These calculated values have been blurred a little, so none is exact.

For Sn_Ga-N_O in indium gallium zinc oxide (InGaZnO4) (P2/m, an ordered alloy) (remark: the host may rearrange around N_O–Sn_Ga(+3)), we find the approximate r2SCAN (3+/+) CTL above the VBM to be about -1.2 eV.
Approximate r2SCAN upper bound on the 3D migration barrier for Hf_i diffusion in β-Ga2O3 (C2/m, q=+4) (remark: In r2SCAN a form with the displaced host atom further from the guest, or the host further rearranged, lies up to 0.4 eV below the lowest compact form): about 1.9 eV.
Evaluating the bulk-to-interface segregation energy ΔE_seg (In0.5Ga0.5P bulk reference) for C in place of As or P at the interface of In0.5Ga0.5P on GaAs(001) (0.78×10¹⁴ per cm²) with approximate r2SCAN gives -0.21 eV.
Approximate r2SCAN puts the solute-vacancy binding energy (positive when binding is favorable) for Ir-vacancy-assisted migration of Ir-site Au in fcc Ir (Fm-3m) at 0.3 eV.
The (0/-) CTL above the VBM for O_N-C_Si in beta-Si3N4 (P63/m), according to approximate PBE0, is about 3.86 eV.
If approximate HSE06 is used for Ga on Hf's site next to Ti on Hf's site in HfZrO4 (Pc, an ordered alloy) (remark: the host may rearrange around Ga_Hf–Ti_Hf(+2); the host may rearrange around Ga_Hf(+1); the host may rearrange around Ti_Hf(+2)), the resulting complex binding energy for Fermi level at the host's own trapped hole's level (positive means attraction) is -0.49 eV.
Within approximate r2SCAN, the energy of the lowest-lying structure found with net charge -1 and pair distance 4.34 Å, referenced to the closest pair for Mg_Hf-F_O in hafnium oxide (HfO2) (Pca21) comes to 0.75 eV.
The approximate r²SCAN+rVV10 with HSE06 band edges number for the barrier height for holes going from PtTeSe to HfSSe of 1L-HfSSe/1L-PtTeSe (remark: this method failed a lab check: barrier for holes) is 1.19 eV.
The approximate r2SCAN number for the energy of the lowest-lying structure found with net charge -2 and pair distance 3.56 Å, referenced to the closest pair of Mg on C's site next to Si on C's site in C (Fd-3m) is about -1.45 eV.
Result for the In0.5Ga0.5As/InP(001) heterojunction with an interfacial H interstitial (1.43×10¹⁴ per cm²), approximate HSE06 level, interstitial site energy in the bulk-like region of In0.5Ga0.5As, referenced to the main interfacial site: about -0.01 eV.
With the approximate r2SCAN functional, the (+/0) CTL above the VBM for N on Si's site next to S on Si's site in diamond cubic Si (Fd-3m) works out to about 0.1 eV.
Estimated E_form(vacancy) for Cu-vacancy-assisted migration of Cu-site Zr in fcc Cu (Fm-3m) (approximate r2SCAN): 0.71 eV.
Q: What is the approximate r2SCAN energy of the lowest-lying structure found with net charge +2 and pair distance 3.23 Å, referenced to the closest pair for v_O-Mg_Zn in wurtzite ZnO? A: -0.14 eV.
Density functional theory with approximate HSE06 + SOC puts the barrier height for electrons going from GaN to Al0.375Ga0.625N for the junction between GaN and AlxGa1−xN (x = 0.375) grown on Al0.5625Ga0.4375N(0001) at about 0.55 eV.
If approximate r²SCAN+rVV10 with HSE06 band edges is used for a rhombohedral AgScO2(01-12)/rhombohedral NaRhO2(10-14) stack, the resulting barrier height for electrons going from NaRhO2 to AgScO2 is -0.64 eV.
